# Properties predicted by machine learning for real and hypothetical materials

According to ML-DFT-r2SCAN, Y₂NiS (#63) has a predicted bandgap of 0.00 eV.
At the ML-DFT-r2SCAN level, Zr₉Ti₂Zn₇Au₆ (#166) shows a predicted bandgap of 0.00 eV.
At the ML-DFT-r2SCAN level, Sr2La2Mg15N (P-1) shows a predicted bandgap of 0.00 eV.
According to ML-DFT-r2SCAN, Y₂NiRu (#225) has a predicted bandgap of 0.00 eV.